Estimated by a model fitted to DFT

* ScAl3 (111) [Pm-3m] grown on NbPd3 (112) [I4/mmm]: ML-estimated r²SCAN+rVV10 work of separation 3.96 J/m²
* V2C (010) [Pbcn] grown on FeCo (110) [Pm-3m]: ML-estimated r²SCAN+rVV10 work of separation 4.58 J/m²
* NaNO3 (10-14) [R-3c] grown on NdBO3 (100) [Pnma]: ML-estimated r²SCAN+rVV10 work of separation 0.94 J/m²
* Cs (100) [Im-3m] grown on Ho (0001) [P6_3/mmc]: ML-estimated r²SCAN+rVV10 work of separation 0.61 J/m²
* Pm-3m TbHg(110) on P4/mmm FeNi(001): ML-estimated r²SCAN+rVV10 work of separation 3.11 J/m²
* Au (111) [Fm-3m] grown on Co2FeAl (110) [Fm-3m]: ML-estimated r²SCAN+rVV10 work of separation 3.04 J/m²
* Ni(001) on Si-ended Ti3SiC2(0001) (312 MAX structure): ML-estimated r²SCAN+rVV10 (remark: this method has passed no lab check, and failed one on pairs that react) work of separation 5.14 J/m²
* MgSiN2 (100) [Pna2_1] grown on CaZn2As2 (10-11) [P-3m1]: ML-estimated r²SCAN+rVV10 work of separation 1.07 J/m²
* W (110) [Im-3m] grown on Zr2Ni (110) [I4/mcm]: ML-estimated r²SCAN+rVV10 work of separation 4.66 J/m²
* CoGa (110) [Pm-3m] grown on ZnAl2S4 (100) [Fd-3m]: ML-estimated r²SCAN+rVV10 (remark: this method failed a lab check: work of separation) work of separation 0.88 J/m²
* Cr3Si (110) [Pm-3n] grown on LiGa (100) [Fd-3m]: ML-estimated r²SCAN+rVV10 work of separation 3.27 J/m²
* TiSb2 (112) [I4/mcm] grown on InSbS3 (001) [Pnma]: ML-estimated r²SCAN+rVV10 (remark: this method failed a lab check: work of separation) work of separation 0.81 J/m²
* Fm-3m CoSi2(110) on P63/mmc Ti2AlC(0001): ML-estimated r²SCAN+rVV10 work of separation 4.84 J/m²
* ScPd3 (100) [Pm-3m] grown on Ge3N4 (10-10) [P31c]: ML-estimated r²SCAN+rVV10 (remark: this method failed a lab check: work of separation) work of separation 2.84 J/m²
* NdB6 (111) [Pm-3m] grown on MgAl2Se4 (0001) [R-3m]: ML-estimated r²SCAN+rVV10 (remark: this method failed a lab check: work of separation) work of separation 0.31 J/m²
* Er (10-11) [P6_3/mmc] grown on RbHoSe2 (10-11) [R-3m]: ML-estimated r²SCAN+rVV10 (remark: this method failed a lab check: work of separation) work of separation 1.27 J/m²